formula & symmetry & method & average phonon frequency ⟨ω⟩ [1/cm] \\
\hline
Ba$_{6}$In$_{3}$NbO$_{18}$Ta$_{2}$ & P1, No. 1 & ML-r²SCAN+U & 287 \\
Ti8Tl3SiGe21 & P-43m & ML-r2SCAN & 169 \\
K3IrO4 & P2/c & ML-r2SCAN & 271 \\
FeGe$_{2}$O$_{9}$Sr$_{3}$ & P$\bar{3}$m1, No. 164 & ML-r²SCAN+U & 310 \\